A fitted model's guesses (not calculations)

With ML-r2SCAN with HSE06 band edges, we obtain for Sn on the Bi site in PdCuBiSe3 (space group #19) (defect formation energy minimized over growth conditions) (remark: further charges may be stable) a formation energy with Fermi level at valence band top (charge -1) of 0.9 eV.
Calculations on Ca on the Ba site in Cu2BaO3 (space group #15) (defect formation energy minimized over growth conditions) with ML-r2SCAN with HSE06 band edges (remark: further charges may be stable) yield a formation energy with Fermi level at valence band top (charge -1) of 2.9 eV.
Calculations on B on the N site in ordered Ga0.25Al0.75N (space group #31) (defect formation energy minimized over growth conditions) with ML-r2SCAN with HSE06 band edges (remark: further charges may be stable) yield a formation energy with Fermi level at valence band top (charge -1) of 8.4 eV.
With ML-r2SCAN with HSE06 band edges, we obtain for a vacant Dy site in ZnDy2O4 (space group #62) (defect formation energy minimized over growth conditions) (remark: further charges may be stable) a formation energy with Fermi level at valence band top (charge -1) of 7.1 eV.
With ML-r2SCAN+rVV10 with HSE06 band edges, we obtain for a S-on-Cd antisite in Cd4OS3 (space group #31) (defect formation energy minimized over growth conditions) (remark: further charges may be stable) a formation energy with Fermi level at valence band top (charge -1) of 5.0 eV.
With ML-r2SCAN with HSE06 band edges, we obtain for Sm on U's site in Li2Cu2US4 (space group C2/m) (in the growth that favours it most) (remark: further charges may be stable) a formation energy with Fermi level at valence band top (charge -1) of 1.7 eV.
Calculations on Cr on the Sc site in AlScO3 (space group #62) (defect formation energy minimized over growth conditions) with ML-r2SCAN with HSE06 band edges (remark: further charges may be stable) yield a formation energy with Fermi level at valence band top (charge -1) of 5.4 eV.
With ML-r2SCAN+rVV10 with HSE06 band edges, we obtain for Cl on Se's site in SiSe2 (space group P21/c) (in the growth that favours it most) (remark: further charges may be stable) a formation energy with Fermi level at valence band top (charge -1) of 3.6 eV.
With ML-r2SCAN+rVV10 with HSE06 band edges, we obtain for Te on As's site in Sr3As4 (space group Fdd2) (in the growth that favours it most) (remark: further charges may be stable) a formation energy with Fermi level at valence band top (charge -1) of 1.7 eV.
With ML-r2SCAN+rVV10 with HSE06 band edges, we obtain for K on the Ba site in AgYBaSe3 (space group #63) (defect formation energy minimized over growth conditions) (remark: further charges may be stable) a formation energy with Fermi level at valence band top (charge -1) of 0.6 eV.
With ML-r2SCAN+rVV10 with HSE06 band edges, we obtain for interstitial Li in Li2NbS4 (space group P-42m) (in the growth that favours it most) (remark: further charges may be stable) a formation energy with Fermi level at valence band top (charge -1) of 3.3 eV.
With ML-r2SCAN with HSE06 band edges, we obtain for O on the P site in Cu4SiP8 (space group #88) (defect formation energy minimized over growth conditions) (remark: further charges may be stable) a formation energy with Fermi level at valence band top (charge -1) of 4.1 eV.